# Machine-learning estimates (not calculations)

When Ba₃Fe₂SiNi₃O₁₁ (No. 15) is calculated with ML-r²SCAN+U and HSE06, the εs is 12.2.

When the (111) facet of Ni₂RuIn (No. 225) is calculated with ML-DFT-r2SCAN, the workfunction is 4.53 eV.

We ran ML-r²SCAN+rVV10 with HSE06 band edges on P42/mnm MgH2(100) on P-3m1 TiS2(0001) and found that its hole barrier from the film into the substrate is -1.41 eV.

When Bi4MnTe7 (C2/m) is calculated with ML-DFT-r2SCAN, the predicted band gap is 0.87 eV.

We ran ML-DFT-r2SCAN on Sm₃InO₆ (No. 98) (remark: 4f levels left out) and found that its predicted band gap is 3.31 eV.

When Si(001) with a Co₂Si overlayer, with Al segregated at the interface is calculated with ML-r²SCAN with HSE06 band edges (remark: this method failed a lab check), the electron Schottky barrier is 0.58 eV.

When In₉Ge₁₁Te₁₆Se₃ (No. 156) is calculated with ML-DFT-HSE06, the predicted band gap is 0.00 eV.

When Pu₆InPd₂Te₃ (No. 12) is calculated with ML-DFT-r2SCAN, the E_form is -1.00 eV per atom.

When Y₃Al₃Si₂N₈F₂ (No. 2) is calculated with ML-DFT-r2SCAN, the high-frequency dielectric constant ε∞ is 4.63.

When the (11-22) surface of VCrIn2Ge (P63/mcm) is calculated with ML-RPBE, the C adsorption energy (RPBE) is 2.40 eV.

When Znᵢ diffusion in Sr₂ZnSb₂ (No. 72) (ion charge: 2, path: the easiest) is calculated with ML-HSE06 on a learned potential's paths, the E_mig is 0.72 eV.

We ran ML-r²SCAN+U and HSE06 on CsFeTi2O6 (P4/ncc) and found that its high-frequency dielectric constant ε∞ is 3.58.

When the (021) facet of TiTc (No. 65) is calculated with ML-DFT-PBEsol, the workfunction is 4.03 eV.

When Ba2SrAl2As4 (C2/m) is calculated with ML-r²SCAN and r²SCAN+rVV10, the εs is 16.8.

When Ag₄Sb₉Se₃S₁₈ (No. 11) is calculated with ML-HSE06 with spin-orbit coupling, the predicted band gap is 0.00 eV.

We ran ML-r²SCAN+rVV10 on glassy Si₃₀N₁₀H₆₀ (at.%, 1.798 g/cm3) (remark: a learned potential made the glass) and found that its Young modulus is 41.2 GPa.